Surrogate-model predictions

Q: What does estimated r2SCAN+rVV10 give for the Cu2ZnGeTe4(100)/SnSe(010) [Cmcm] interface?
A: The work of separation is 0.27 J/m².

Task: estimate the estimated r2SCAN+rVV10 result for the W2B(001)/VRh3(100) interface.
Answer: work of separation 6.92 J/m²

Q: What does estimated r2SCAN+rVV10 give for the Mg(10-11)/W2C(101) interface?
A: The work of separation is 3.08 J/m².

Q: What does estimated r2SCAN+rVV10 give for the HoRh(110)/CoPt(001) interface?
A: The work of separation is 3.98 J/m².

Task: estimate the estimated r2SCAN+rVV10 result for the Nb3Si2(100)/Ca3PN(110) interface (remark: this method failed a lab check: work of separation).
Answer: work of separation 1.97 J/m²

Q: What does estimated r2SCAN+rVV10 give for the MnTe(0001)/CaZn2P2(0001) interface?
A: The work of separation is 0.46 J/m².

Q: What does estimated r2SCAN+rVV10 give for P63/mmc Cd(0001) on P42/mnm Ti2N(110)?
A: The work of separation is 2.63 J/m².

Q: What does estimated r2SCAN+rVV10 give for the TiH2(112)/TaC(100) interface?
A: The work of separation is 2.19 J/m².

Task: estimate the estimated r2SCAN+rVV10 result for the AgCl(110)/DyCl3(010) interface.
Answer: work of separation 0.38 J/m²

Task: estimate the estimated r2SCAN+rVV10 result for the SrO2(001)/NiSi3P4(100) interface.
Answer: work of separation 1.59 J/m²

Q: What does estimated r2SCAN+rVV10 give for the ZrTe2(0001)/Li2Te(111) interface (remark: this method failed a lab check: work of separation)?
A: The work of separation is 0.32 J/m².

Q: What does estimated r2SCAN+rVV10 give for the TaO2(100)/Ca3V2O8(11-2) interface (remark: this method failed a lab check: work of separation)?
A: The work of separation is 1.16 J/m².